Estimated by a model fitted to DFT

HfO2 (Pca21), Li on Hf's site next to Y on Hf's site by ML-estimated hybrid DFT (HSE06) (remark: shallow levels aren't counted) => E_CBM - E(0/+) 5.44 eV
α-quartz SiO2 (P3221), Sr on Si's site next to interstitial O by ML-estimated hybrid DFT (HSE06) (remark: shallow levels aren't counted) => E_CBM - E(-/0) 5.05 eV